Rough figures, taken from calculations and perturbed at random.

The short answer is that the approximate hybrid DFT (HSE06) (−3/−4) CTL above the VBM for the Ga-Ti pair (GaHf–TiHf) in monoclinic HfO4Zr (Pc, monoclinic, alloy with ordered site occupancy) (remark: some electrons of Ga_Hf–Ti_Hf(-4) may be the host's own; the host may rearrange around Ga_Hf–Ti_Hf(-4)) is 5.28 eV.
Result for interstitial Ta (Ta_i) diffusion in hexagonal Se2W (P6_3/mmc, hexagonal, bulk 2H, neutral charge state, unpaired electrons: 5) (remark: If the spin changes on the way, to 1 unpaired electrons, the barrier in r2SCAN could be as low as 1.43 eV; If the spin changes on the way, to 3 unpaired electrons, the barrier in r2SCAN in the smaller cell could be as low as 1.36 eV), approximate DFT (r2SCAN) level, 3D migration energy Em (upper bound): 2.72 eV.
Within approximate hybrid DFT (HSE06), the migration barrier in the (0 0 1) plane for interstitial Pd (Pd_i) diffusion in hexagonal GaN (P6_3mc, hexagonal, wurtzite, neutral charge state) comes to 0.45 eV.
For Mg substituting for Ge or Si at the Si0.5Ge0.5/Si(001) heterointerface (1.69×10¹⁴ cm⁻²) (remark: the alloy is an ordered stand-in), the relative energy (Si site in the 3rd Si atomic layer vs. main interface site) at the approximate DFT (r2SCAN) level of theory is about 0.4 eV.
Modelling the Al-O pair (Al_Ga–O_i) in β-Ga2O3 (C2/m, monoclinic) with approximate hybrid DFT (HSE06), one finds that the association energy (positive if bound) for neutral defects is -0.07 eV.
The table lists the approximate PBE0 association energy (positive if bound) for Si_Hf (q = -2) + H_i (q = -1) ⇌ (Si_Hf-H_i) (q = -3) for Si on Hf's site next to interstitial H in HfSiO4 (I41/amd) (remark: some electrons of Si_Hf–H_i(-3) may be the host's own) as about -0.6 eV.
Next is the gallium impurity occupying silicon site 1 in plane 3, surrounded by 4 Si, at an amorphous Zr0.50Si0.50 contact on silicon (sample 3), where approximate HSE06 with spin–orbit coupling puts the electron Schottky barrier shift ΔφBn at 0.46 eV.
The approximate r2SCAN+rVV10 value of the work of interfacial separation for Pm-3m LaZn (110) on top of P4/nmm InBi (001) is about 1.72 J m⁻².
For the (+2/0) CTL above the VBM of the F-H pair (F_O–H_i) in monoclinic HfO4Zr (Pc, monoclinic, alloy with ordered site occupancy), approximate PBE0 yields about 4.4 eV.
Going by approximate r2SCAN+rVV10 with HSE06 band edges, the VBO (BiClTe relative to SnS) for a SnS/BiClTe van der Waals heterostructure (remark: this method failed a lab check: barrier for holes) should be about -0.92 eV.
Applied to the InAlP (In content 62.5%)/In0.5625Al0.0625Ga0.375P interface on a (001) AlAs0.625Sb0.375 substrate, approximate HSE06 with spin–orbit coupling gives the CBO (In0.5625Al0.0625Ga0.375P relative to In0.625Al0.375P) as about -0.2 eV.
Entry for the N-vacancy pair (NC–VSi) in 4H-CSi (P6_3mc, hexagonal) (remark: N_C–v_Si can rearrange into a lower defect; v_Si can rearrange into a lower defect): approximate hybrid DFT (HSE06) association energy (positive if bound) for neutral defects = about 4.2 eV.
If approximate DFT (r2SCAN) is used for an interfacial Ge impurity occupying the Al, Ga or In site in the In0.5Al0.5P-on-In0.5Ga0.5P(001) heterostructure (0.78×10¹⁴ cm⁻²), the resulting energy to transfer the dopant from the In0.5Ga0.5P interior to the interface is about -0.01 eV.
The value we adopt for the approximate hybrid DFT (HSE06) (−1/−2) CTL above the VBM of a C vacancy (VC) in 4H-CSi is 3.18 eV.
The approximate hybrid DFT (HSE06) energy to transfer the dopant from the In0.5Ga0.5P interior to the interface for S substituting for P at the In0.5Al0.5P/In0.5Ga0.5P(001) heterointerface (1.55×10¹⁴ cm⁻²) is about 0.02 eV.
The approximate hybrid DFT (HSE06) prediction for the association energy (positive if bound) for neutral defects of the Bi-Si pair (BiGe–SiGe) in Ge-I is about 0.50 eV.
